Estimates, from a fitted model

Columns: ML-estimated band gap [electron volts]; ML-estimated thermal expansion coefficient [10⁻⁶/K]; ML-estimated formation enthalpy [eV/atom]
Ge0.67Sn0.33O2 | 4.12 4.9 -1.96
Ca0.15Eu2.85In2P4 | 0.48 12 -1.05
SrCdSnSe4 | 2.08 13 -1.03
Ba3Sc4Te6Ga6Se12 | 1.56 12 -1.34
(NH4)2PtCl4 | 2.62 30 -0.60
MoSe0.44S1.56 | 1.83 8 -0.95
LiBiSe2 | 0.21 22 -0.73
Cd0.13Hg0.87Se | 0.56 5.1 -0.28
MoS0.5Se1.5 | 1.65 9 -0.83
Na2Ga3CuSe6 [C2/c] | 1.92 16 -0.89
NbN2 | 1.46 5.0 -0.73
Ca2YC2O6F3 | 6.77 14 -3.03
Ag2S4GeZn | 2.54 6.6 -0.49
Mg0.65Hg0.35S | 2.84 5.2 -1.13
K2Ge2Mg3S8 | 3.38 16 -1.25
HoSr2Ru0.92Ir0.08O6 | 1.39 8 -2.76
Rb2Cd2TeCl4 | 3.36 26 -1.52
HfTe1.11S0.89 | 0.63 12 -1.32
Rb0.4K0.6SbSe2 | 1.57 29 -0.72
Ba3CdV4O14 | 2.80 9 -2.71
Tl2Bi3Se7Br | 0.84 18 -0.37
Mn0.76Zn0.24Ga2Se4 | 2.49 9 -0.79
K2ZrI6 | 2.22 35 -1.37
CsI0.95Cl0.05 | 6.04 50 -1.83
RbAl5O8 | 6.54 7.6 -3.32
Ba1.2Ca0.8SrTeO6 | 4.02 11 -2.69
AlCuMo2O8 | 1.45 9 -2.09
Ba3Er2(AsO4)4 | 4.77 11 -2.65
Ni0.87Sn0.13O | 3.38 11 -1.28
Pd0.08Pt0.92Se2 | 0.89 11 -0.35
Mg0.85Ca0.15O | 7.21 12 -3.12
Sr2.97Ba0.03Ga2O8 | 3.91 14 -2.43